Surrogate-model predictions

Compound	Space group	Case	Method	Remark	(−/2−) level relative to the valence band maximum [eV]
monoclinic hafnium oxide	P2₁/c	(Mnᵢ + Sr_Hf) complex	ML-predicted DFT-HSE06	shallow levels aren't counted	3.97